interface of β-AlGa0.75In0.25O3 with β-Al1.25In0.5Ga0.25O3 (substrate: β-AlGaO3(−201)) by an ML model of a dielectric-dependent hybrid with spin–orbit coupling (remark: this method failed a lab check) → electron barrier from the first layer into the second -0.1 eV